Estimated by a model fitted to DFT

## film of Fm-3m CsF (100) on P-3m1 TiS₂ (0001)
ML-predicted r2SCAN+rVV10 results
interface separation energy: 0.3 J/m²